## Ag2CaSnS4 (space group P-42m)
ML-r²SCAN+rVV10 results
incompressibility: 51.2 GPa

## Au3Ti in contact with a-ZrO2
ML-r2SCAN meta-GGA results
remark: a learned potential made the glass; this method failed a lab check
effective gate work function φm,eff: 4.13 eV

## scandium(III) selenide (space group Cc), Cr_Sc
ML-HSE06 hybrid DFT results
remark: further charges may be stable
(0/+) defect level above the top of the valence band: 0.01 eV

## Zn2NiGaO6 (space group C2/c)
ML-r²SCAN+U results
G: 61 GPa

## V6IrTl (space group Pm-3)
ML-r2SCAN meta-GGA results
predicted bandgap: 0.00 eV

## amorphous SiO2/HfO2 gate stack with 3.6×10¹⁴ cations/cm² in its 50% Nd–50% U oxide dipole layer
ML-r2SCAN meta-GGA results
remark: a learned potential made the glass; this method failed a lab check; the HfO2 is largely crystalline
ΔVth: -0.281 V

## SrLaMgTaO6 (space group Pc), Pd_Mg
ML-r²SCAN with HSE06 band edges results
remark: further charges may be stable
(0/+) defect level above the top of the valence band: 2.85 eV

## bilayer of TiZrSO6
ML-r²SCAN+rVV10 results
remark: this method failed a lab check
separation work: 0.387 J/m2

## lithium tantalate (10−10) (lithium niobate type)–potassium(110) interface
ML-r²SCAN+rVV10 with HSE06 band edges results
Schottky barrier Φn: 0.27 eV

## ZnAu2SnS4 (space group C2/m), (10-1) surface plane
ML-r²SCAN+rVV10 results
IP: 5.85 eV

## SrYAlTiO6 (space group R3)
ML-r²SCAN, with HSE06's ε∞ results
static relative permittivity: 27.5

## Na16In3FeP8Au4 (space group P-421m)
ML-r2SCAN meta-GGA results
hole effective mass mh*: 1.31 m0

## amorphous Si70Sn30 oxide
ML-r2SCAN meta-GGA results
remark: a learned potential made the glass
static relative permittivity εr: 5.89

## La2BN3 (space group C2/m)
ML-HSE06 hybrid DFT results
electronic dielectric constant: 6.31

## HgRh2Se4 (space group Fd-3m), As_Se, in the growth that favours it most
ML-r²SCAN with HSE06 band edges results
remark: further charges may be stable
formation energy (EF = Eg/2): 0.98 eV

## yttrium fluoride (010) (β-YF3 type)–zinc(0001) interface
ML-r²SCAN+rVV10 results
remark: this method failed a lab check
work of interfacial separation per unit area: 0.29 J/m2

## tetragonal lead titanate (210) on cubic titanium carbide (100)
ML-r²SCAN+rVV10 results
remark: this method failed a lab check
interface separation energy: 1.55 J/m2

## In3Al8SbN12 (space group P1)
ML-r2SCAN meta-GGA results
high-frequency dielectric constant ε∞ (r2SCAN): 5.49

## gallium arsenide (001) covered by PdCu
ML-r2SCAN meta-GGA results
interface energy: 0.22 J/m2

## amorphous Sb89Ta11 oxide
ML-r2SCAN meta-GGA results
remark: a learned potential made the glass
per-atom formation energy: -1.86 eV/atom

## V2Pd6Au (space group Pcca)
ML-r2SCAN meta-GGA results
Drude plasma energy ħΩ_p: 2.69 eV

## InGe3W2N3O21 (space group P1)
ML-HSE06 hybrid DFT results
electronic dielectric constant: 3.03

## TiMnGa5 (space group P4/mmm), Mn/Ga site exchange, charge: 0
ML-r2SCAN meta-GGA results
formation energy of a close antisite pair: 1.07 eV

## BaLa2TiO6 (space group Pc)
ML-HSE06 hybrid DFT results
electronic dielectric constant: 4.35